Estimated by a model fitted to DFT

{"compound": "beta-Ga2O3", "space_group": "C2/m", "system": "K on Ga's site next to Y on Ga's site", "method": "ML-estimated HSE", "complex binding energy for (K_Ga-Y_Ga)⁰ from K_Ga⁰ + Y_Ga⁰ (positive if bound) [eV]": 0.32}
{"compound": "rhombohedral AlLaO₃", "system": "Fe–P complex (Fe_La–P_Al)", "method": "estimated HSE", "remark": "shallow levels aren't counted", "charge-state transition level (3−/2−) referenced to the VBM [eV]": 5.24}